Machine-learning estimates, not calculations

## Al(111)/Cr2O3(01-12) interface
ML-r2SCAN+rVV10 results
remark: this method failed a lab check: work of separation
work of separation: 1.97 J/m²

## AgMg(110)/Mo2N(001)
ML-r2SCAN+rVV10 results
remark: this method has passed no lab check, and failed one on pairs that react
work of separation: 2.23 J/m²

## Te2SO7(010)/HfPdSn(100) interface
ML-r2SCAN+rVV10 results
work of separation: 0.94 J/m²

## LaS(100)/V3B2(201) interface
ML-r2SCAN+rVV10 results
work of separation: 2.12 J/m²

## ScAs(100)/CoAl(110) interface
ML-r2SCAN+rVV10 results
work of separation: 2.15 J/m²

## TaN(10-10) (P-6m2)/cubic CdSe(110) interface
ML-r2SCAN+rVV10 results
remark: this method failed a lab check: work of separation
work of separation: 0.52 J/m²

## Ce(111)/SrO-terminated SrTiO3(001)
ML-r2SCAN+rVV10 results
remark: this method failed a lab check: a work of adhesion's change between two substrates
work of separation: 1.56 J/m²

## In(110)/Mo3Al2C(110) interface
ML-r2SCAN+rVV10 results
work of separation: 2.35 J/m²

## Zn(10-10)/rhombohedral Al2O3(01-12) interface
ML-r2SCAN+rVV10 results
remark: this method failed a lab check: work of separation
work of separation: 0.74 J/m²

## PtAl(111)/PtS(100) interface
ML-r2SCAN+rVV10 results
remark: this method failed a lab check: work of separation
work of separation: 2.42 J/m²

## Pm-3m HfIr3(111) on P4/mmm MnPd(001)
ML-r2SCAN+rVV10 results
work of separation: 4.44 J/m²

## Zr(0001)/Al-terminated Ti3AlC2(0001)
ML-r2SCAN+rVV10 results
remark: this method has passed no lab check, and failed one on pairs that react
work of separation: 3.48 J/m²

## CoSi2(110)/Rh2O3(010) interface
ML-r2SCAN+rVV10 results
remark: this method failed a lab check: work of separation
work of separation: 3.87 J/m²

## NbPd3(101)/Sn2S3(001) interface
ML-r2SCAN+rVV10 results
remark: this method failed a lab check: work of separation
work of separation: 3.27 J/m²

## ZrB12(110)/β-W(100) interface
ML-r2SCAN+rVV10 results
work of separation: 5.22 J/m²

## Ho(0001)/Mg2Si(110) interface
ML-r2SCAN+rVV10 results
remark: this method failed a lab check: work of separation
work of separation: 2.06 J/m²